Output of a DFT surrogate (not calculations).

We ran ML-r2SCAN on a learned potential's paths on Vac$_{Sc}$ migration in InMnSc$_{2}$ [P4/mmm, No. 123] (path: the easiest) and found that its barrier height for migration is 0.79 eV.
We ran ML-HSE06 on a learned potential's paths on N migration by the vacancy mechanism in Be2HfN2 [P63/mmc] (charge: 2, path: the easiest) and found that its barrier height for migration is 3.28 eV.
We ran ML-r2SCAN on a learned potential's paths on Vac$_{Cr}$ migration in C$_{5}$Cr$_{4}$Ge$_{3}$Hf$_{4}$Th$_{2}$ [Cmme, No. 67] (path: the easiest) and found that its barrier height for migration is 2.77 eV.
When La interstitial migration in La$_{2}$Mg [Pnma, No. 62] (path: the easiest) is calculated with ML-r2SCAN on a learned potential's paths, the barrier height for migration is 0.19 eV.
When O migration by the vacancy mechanism in PbWO4 [C2/m] (charge: -2, path: the easiest) is calculated with ML-HSE06 on a learned potential's paths, the barrier height for migration is 0.55 eV.
We ran ML-r2SCAN on a learned potential's paths on Vac$_{Ta}$ migration in Nb$_{5}$Ta$_{4}$Ti [P4/mmm, No. 123] (path: the easiest) and found that its barrier height for migration is 0.95 eV.
We ran ML-r2SCAN+U on a learned potential's paths on Vac$_{O}$ migration in Ca$_{2}$HfO$_{4}$ [I4$_{1}$/acd, No. 142] (ion charge: -2, path: the easiest) and found that its barrier height for migration is 0.58 eV.
When Vac$_{Ba}$ migration in BaO$_{12}$Sc$_{2}$Te$_{4}$ [P$\bar{1}$, No. 2] (ion charge: 2, path: the easiest) is calculated with ML-r2SCAN on a learned potential's paths, the barrier height for migration is 1.14 eV.
We ran ML-r2SCAN on a learned potential's paths on Va$_{Sn}$ migration in Ni$_{2}$SnV [Fm$\bar{3}$m, No. 225] (path: the easiest) and found that its barrier height for migration is 0.93 eV.
When Ca migration by the vacancy mechanism in CaMo2O4 [Pbcm] (charge: 2, path: the easiest) is calculated with ML-HSE06 on a learned potential's paths, the barrier height for migration is 0.81 eV.
When Vac$_{C}$ migration in C$_{3}$Ge$_{8}$Ru$_{6}$Th$_{3}$Y$_{6}$ [P$\bar{6}$2m, No. 189] (path: the easiest) is calculated with ML-r2SCAN on a learned potential's paths, the barrier height for migration is 2.72 eV.
When Vac$_{In}$ migration in As$_{7}$In$_{8}$P [F$\bar{4}$3m, No. 216] (ion charge: 3, path: the easiest) is calculated with ML-r2SCAN on a learned potential's paths, the barrier height for migration is 1.69 eV.
We ran ML-HSE06 on a learned potential's paths on Vac$_{Cl}$ migration in Cl$_{2}$Mg [I4$_{1}$/amd, No. 141] (ion charge: -1, path: the easiest) and found that its barrier height for migration is 0.51 eV.
When Ra interstitial migration in Am$_{2}$Fr$_{2}$O$_{7}$Ra [I4/mmm, No. 139] (ion charge: 2, path: the easiest) is calculated with ML-r2SCAN on a learned potential's paths, the barrier height for migration is 0.71 eV.
When Bi interstitial migration in BiS$_{3}$Sb [Pnma, No. 62] (ion charge: 3, path: the easiest) is calculated with ML-HSE06 on a learned potential's paths, the barrier height for migration is 0.67 eV.
We ran ML-r2SCAN on a learned potential's paths on Vac$_{Mo}$ migration in BMo$_{2}$ [I4/mcm, No. 140] (path: the easiest) and found that its barrier height for migration is 2.12 eV.